PbBa2F8 [C2/m], (110) surface plane, from the bulk band edges by ML-hybrid DFT (HSE06) -> valence band maximum below the vacuum level 8.78 eV
Mn(HNO3)2·4H2O [C2/c] by ML-r2SCAN+U+rVV10 -> electron effective mass 10.4 m_e
As21Sb19Se44Si16 glass by ML-r2SCAN+D3 (remark: a learned potential made the glass) -> energy of formation -0.16 eV/atom
Fm-3m NaI(110) on P21/m TiS3(10-1) by ML-r2SCAN+rVV10 with HSE06 band edges -> valence band offset ΔEv (positive if lower in TiS3) -0.73 eV
SiO2 covered by Rh3Mo by ML-DFT (r2SCAN) (remark: a learned potential made the glass; this method failed a lab check) -> gate electrode EWF 4.45 eV
amorphous SiO2/HfO2 with an oxide layer of 75% Ac and 25% Sr by ML-DFT (r2SCAN) (remark: a learned potential made the glass; this method failed a lab check; the HfO2 is largely crystalline) -> Vth change -0.756 V
InCsS2 [P21/c], V_S (q = 0), S-rich limit by ML-r2SCAN+rVV10 -> energy of formation 2.22 eV
Pt3Ru2Ni3La2O16 [C2], at T = 300 K by ML-r2SCAN+U -> lattice thermal conductivity without isotope scattering 8.3 W/mK
Ti3Ga on AlN(0001) by ML-DFT (r2SCAN) -> γ_int 1.03 J/m^2
spinel In5AgS8, Sn_In by ML-hybrid DFT (HSE06) (remark: further charges may be stable) -> (+/0) level relative to the valence band maximum 0.91 eV
UTiNb6 [P-6m2] by ML-DFT (r2SCAN) -> bulk modulus 153 GPa
Be(0001) on HfN(110) (rock salt structure) by ML-r2SCAN+rVV10 (remark: this method failed a lab check) -> separation work 3.20 J/m^2
Pd(001) coating on rutile-structured MgF2(110) by ML-r2SCAN+rVV10 (remark: this method failed a lab check) -> separation work 0.64 J/m^2
BaZn12 [Ia-3], (211) surface by ML-DFT (r2SCAN) -> specific surface energy 0.88 J/m^2
ZnO(10-10) contacted by WGe2 by ML-DFT (r2SCAN) -> γ_int 1.49 J/m^2
GaAs covered by Hf0.6La0.4O1.54N0.17 by ML-r2SCAN with hybrid band edges (remark: a learned potential made the glass; this method failed a lab check) -> conduction band offset ΔEc (positive if lower in GaAs) 1.92 eV